# ML estimates for materials that may not exist

With ML-r²SCAN, we obtain for InRhY4 [No. 15] an interband ε2 (1.25 eV) of 26.0. With ML-r2SCAN+rVV10, we obtain for MgAlBi [F-43m] an interband ε2 (1.25 eV) of 48.2. Calculations on Al2Rh2Sr [No. 129] with ML-r²SCAN yield an interband ε2 (1.25 eV) of 30.6. Calculations on Ag2Sn2Te2AuSe4 [No. 123] with ML-r2SCAN+rVV10 yield an interband ε2 (1.25 eV) of 11.1. Calculations on PdZr2C [No. 166] with ML-r²SCAN yield an interband ε2 (1.25 eV) of 21.8. With ML-r²SCAN, we obtain for Cu8Pd [No. 139] an interband ε2 (1.25 eV) of 14.1. Calculations on Rh2Pd3Zn8Ca [No. 20] with ML-r²SCAN yield an interband ε2 (1.25 eV) of 28.9. With ML-r²SCAN, we obtain for Rh2NiSc6La2 [No. 62] an interband ε2 (1.25 eV) of 29.0. Calculations on RuW3Hf2 [No. 166] with ML-r²SCAN yield an interband ε2 (1.25 eV) of 36.8. Calculations on Ga2Fe4Ca [No. 136] with ML-r²SCAN yield an interband ε2 (1.25 eV) of 26.5. Calculations on GaCuPt2 [No. 123] with ML-r²SCAN yield an interband ε2 (1.25 eV) of 37.1. With ML-r²SCAN, we obtain for Al3In4AgSc2 [No. 115] an interband ε2 (1.25 eV) of 40.4. Calculations on CoHoY4Ge3 [No. 216] with ML-r²SCAN yield an interband ε2 (1.25 eV) of 23.1. With ML-r²SCAN, we obtain for LaAu12Ag6 [R-3m] an interband ε2 (1.25 eV) of 28.8. Calculations on Rh8Pt3ZnAl6Sr2 [No. 107] with ML-r²SCAN yield an interband ε2 (1.25 eV) of 29.7. Calculations on Ba5Hg2Ge6Rh6Pb2 [No. 216] with ML-r2SCAN+rVV10 yield an interband ε2 (1.25 eV) of 20.0. Calculations on Pd5Au4In [P4/mmm] with ML-r²SCAN yield an interband ε2 (1.25 eV) of 27.9. Calculations on PdHfRh2 [No. 139] with ML-r²SCAN yield an interband ε2 (1.25 eV) of 32.2. With ML-r²SCAN, we obtain for NbHf3Sc3N8 [No. 166] an interband ε2 (1.25 eV) of 1.16. Calculations on In4PdRuCa2 [No. 38] with ML-r²SCAN yield an interband ε2 (1.25 eV) of 23.4. Calculations on Ca3Al3P [P21/m] with ML-r²SCAN yield an interband ε2 (1.25 eV) of 15.7. Calculations on Re3Fe5ZrGe8 [No. 194] with ML-r²SCAN yield an interband ε2 (1.25 eV) of 30.7. Calculations on Sn2Zr7 [No. 189] with ML-r²SCAN yield an interband ε2 (1.25 eV) of 34.7. Calculations on IrTi2B2 [No. 127] with ML-r²SCAN yield an interband ε2 (1.25 eV) of 23.7. With ML-r²SCAN, we obtain for Sr8In2Al [Immm] an interband ε2 (1.25 eV) of 24.6. Calculations on BaSr2CuAgBi2Au [Cmcm] with ML-r2SCAN+rVV10 yield an interband ε2 (1.25 eV) of 10.1. Calculations on Zr2FeGa2 [P4/mbm] with ML-r²SCAN yield an interband ε2 (1.25 eV) of 26.7. Calculations on Pd8Sb2Ta [No. 71] with ML-r²SCAN yield an interband ε2 (1.25 eV) of 31.8. With ML-r²SCAN, we obtain for GaVScGe [No. 129] an interband ε2 (1.25 eV) of 24.5. With ML-r²SCAN, we obtain for SrMn14Sn2Ge7Rh7 [No. 65] an interband ε2 (1.25 eV) of 26.0. With ML-r²SCAN, we obtain for LaSmNb6Zn3Ni7 [I-4m2] an interband ε2 (1.25 eV) of 35.4. Calculations on Pb3Ge [No. 225] with ML-r²SCAN yield an interband ε2 (1.25 eV) of 31.4.